Estimated by a model fitted to DFT

At the estimated r2SCAN+rVV10 level, hexagonal ZrTe(11-20)/hexagonal BaAg5(10-10) shows a work of separation of 1.11 J/m².
According to estimated r2SCAN+rVV10, cubic Li(100)/orthorhombic PdGe(101) has a work of separation of 2.1 J/m².
At the estimated r2SCAN+rVV10 level, hexagonal Zr5Ge3(10-10)/cubic LaPt2(110) shows a work of separation of 3.86 J/m².
At the estimated r2SCAN+rVV10 level, cubic Ni3Si(110)/tetragonal AgInSe2(110) (remark: this method failed a lab check: work of separation) shows a work of separation of 2.2 J/m².
According to estimated r2SCAN+rVV10, tetragonal Pd4Se(001)/cubic Cu3Au(100) has a work of separation of 3.81 J/m².
According to estimated r2SCAN+rVV10, cubic RhSi(110)/cubic BaS(100) (remark: this method failed a lab check: work of separation) has a work of separation of 0.91 J/m².
According to estimated r2SCAN+rVV10, cubic ThP(100)/cubic ZnSe(110) (remark: this method failed a lab check: work of separation) has a work of separation of 0.7 J/m².
According to estimated r2SCAN+rVV10, tetragonal BaNb7O9(001)/cubic HgF2(100) (remark: this method failed a lab check: work of separation) has a work of separation of 2.02 J/m².
According to estimated r2SCAN+rVV10, P21/m ZrTe3(001) on Pm-3m RbAu(110) (remark: this method failed a lab check: work of separation) has a work of separation of 0.57 J/m².
According to estimated r2SCAN+rVV10, orthorhombic Zr2Se(010)/cubic VTc(111) has a work of separation of 3.74 J/m².
According to estimated r2SCAN+rVV10, Pnma Sb2Se3(100) on P4/nmm CaHBr(001) has a work of separation of 0.19 J/m².
According to estimated r2SCAN+rVV10, Al(111) deposited on TiO2-terminated SrTiO3(001) (remark: this method failed a lab check: a work of adhesion's change between two substrates) has a work of separation of 1.37 J/m².
At the estimated r2SCAN+rVV10 level, tetragonal Pa(110)/tetragonal ScVO4(101) (remark: this method failed a lab check: work of separation) shows a work of separation of 2.8 J/m².
According to estimated r2SCAN+rVV10, cubic FeCo(110)/hexagonal CdS(10-10) (remark: this method failed a lab check: work of separation) has a work of separation of 1.56 J/m².
According to estimated r2SCAN+rVV10, tetragonal WSi2(001)/monoclinic InNbO4(010) (remark: this method failed a lab check: work of separation) has a work of separation of 2.07 J/m².
At the estimated r2SCAN+rVV10 level, trigonal SiO2(01-11)/trigonal Sm2O2S(0001) shows a work of separation of 2.33 J/m².